Output of a DFT surrogate for real and hypothetical materials (not first-principles results):

[ML-r²SCAN+rVV10 and r²SCAN] ordered In0.5Ga0.5PS4 (P222): polaron-renormalized electron effective mass = 5 m_e
[ML-r²SCAN shifted to the HSE06 gap] ordered RbMo0.5W0.5H2NO3 (P21): α_dir(589 nm) = 0 per μm